ML-r2SCAN gives rhombohedral B1 Cu1 Rh1 (R-3m) a shear modulus of 68 GPa.
ML-r2SCAN predicts that monoclinic Bi1 Ga7 Se20 (Cm) has a static permittivity of 22.3.
ML-r2SCAN+rVV10 with HSE06 band edges gives W(110) on Ta2O5(111) (B-type pentoxide structure) an electron barrier of 0.89 eV.
ML-r2SCAN+rVV10 gives silicon zirconium oxide glass (Zr/(Si+Zr) = 0.42) (remark: a learned potential made the glass) a Young's modulus of 80 GPa.
ML-r2SCAN+U gives monoclinic F4 Mn1 Y1 (P2_1/c) (300 K) an isotopically pure lattice thermal conductivity of 2.43 W/(m K).
ML-r2SCAN+rVV10 predicts that Si-Sr-O-N glass (cation ratio Si:Sr = 54:46, N/(N+O) = 0.27) (remark: a learned potential made the glass) has a formation energy of -2.66 eV/atom.
an ML model of a dielectric-dependent hybrid with spin–orbit coupling predicts that the interface of β-(AlxGa1−x)2O3 (x = 0.375) with β-AlGaO3 grown on β-Al0.25Ga1.75O3(010) (remark: this method failed a lab check) has an electron barrier from the first layer into the second of 0.31 eV.
ML-HSE06 gives interstitial Ca in CaTiN2 (R-3m) (remark: further charges may be stable) a transition level above valence band (+1/0) of 1.05 eV.
ML-r2SCAN+rVV10 gives amorphous C23H45Zr23O9 at 2.338 g/cm³ (remark: a learned potential made the glass) a Young's modulus of 171 GPa.
ML-r2SCAN+rVV10 with HSE06 band edges gives Tl(0001) on Mg-terminated KMgF3(001) an electron barrier of 4.08 eV.
ML-r2SCAN+rVV10 with HSE06 band edges gives SiC(110) [F-43m]/RbDyO2(0001) (remark: 4f levels left out) a valence offset (film less substrate) of -1.00 eV.
ML-r2SCAN with HSE06 band edges gives Na substituting for Ge in cubic Ge1 O6 Se2 (Pa-3) (growth conditions most conducive to defect formation) (remark: further charges may be stable) a formation energy with Fermi level in mid gap of 3.73 eV.